formula, space group, system, theory, remark, ionization energy [eV]
As3N5, P21/c, (10-1) surface, ML-PBEsol, -, 5.75
K2Ca2C3O9 (2-1-13) surface, #146, -, ML-r2SCAN, -, 5.08
NaSbN2 (110) surface, #122, -, ML-r2SCAN, -, 5.00
YAsO4, P21/c, (110) surface, ML-r2SCAN, -, 7.83
SnAl2Se (211) surface, #122, -, ML-r2SCAN, -, 4.85
Sn2Bi2O2S3 (0001) surface, #164, -, ML-r2SCAN+rVV10, -, 5.37
InMg2AgTe4 (101) surface, #121, -, ML-r2SCAN, -, 5.57
CsMnF3, Ima2, (010) surface, ML-r2SCAN+rVV10, -, 4.09
TlSeO2F (100) surface, #11, -, ML-r2SCAN+rVV10, -, 6.15
Al4Mg3Ca3P8 (010) surface, #44, -, ML-r2SCAN+rVV10, -, 4.74
FrRb2HoP2O8 (0001) surface, #164, -, ML-r2SCAN, 4f levels left out, 5.20
Sc2SrBaO5 (102) surface, #123, -, ML-r2SCAN, -, 4.33
CuSeO3 (001) surface, #62, -, ML-r2SCAN+U, -, 6.47
TlKSbBr5 (010) surface, #15, -, ML-r2SCAN, -, 6.21
UBi2SeO9, Cc, (010) surface, ML-r2SCAN, -, 7.10
Be2Si2Sb3P (10-1) surface, #5, -, ML-r2SCAN, -, 5.01